We used a machine-learned model to estimate what the named method would give for every value below; these are not calculations or measurements. Some random noise has been added.

ML-r2SCAN | one Mn atom in an interstitial position placed at the ZrRh3-on-Si(001) interface (remark: an idealized interface) | interfacial segregation energy (energy at the preferred interface site, taking the semiconductor interior as zero) | -2.2 eV
Next is one Sc atom in an interstitial position at the interface of Si(111) with an overlayer of TiC (remark: an idealized interface), where ML-r2SCAN puts the segregation energy per dopant atom at -1.98 eV.
The ML-r2SCAN prediction for the segregation energy (dopant energy at the best interface site minus that inside the semiconductor) of one Pt atom in an interstitial position at the interface that Ge(110) forms with WSi2 (MoSi2 type) (remark: an idealized interface) is about -3.04 eV.
In this work, the relaxed work of separation for an interface holding 8.9 atoms of N per square nanometre between Rh(111) and KTaO3(110) (cubic perovskite structure) (remark: this method failed a lab check: a work of adhesion's change between two substrates) at the ML-r2SCAN+rVV10 level is 0.42 J/m2.
Entry for an extra Cl atom between lattice sites adjacent to substitutional Zn on the Al site in rhombohedral LaAlO3: ML-HSE06 pair binding energy (energy of the isolated neutral defects minus that of the neutral pair) = 1.0 eV.
Next is the first-neighbour pair formed by substitutional Li on the La site and substitutional Mo on the La site in rhombohedral LaAlO3, where ML-HSE06 puts the pair stabilization energy (energy saved by combining two neutral defects into a neutral complex) at 1.15 eV.
